# Machine-learning estimates (not calculations)

InF3 (R-3c) by ML-r²SCAN, without spin-orbit coupling, over all directions => conduction-band effective mass 0.50 mₑ
amorphous Si71Eu17Ca12 oxynitride with 47% N by ML-r²SCAN+rVV10 (remark: a learned potential made the glass) => formation energy E_f -2.16 eV atom⁻¹
a-Ga-Sb-In (37 at.% Sb and 3 at.% In, balance Ga) by ML-r²SCAN+rVV10 (remark: a learned potential made the glass) => formation energy E_f 0.06 eV atom⁻¹
LuSi on AlN(0001) by ML-r²SCAN with HSE06 band edges (remark: this method failed a lab check) => n-type Schottky barrier height 2.17 eV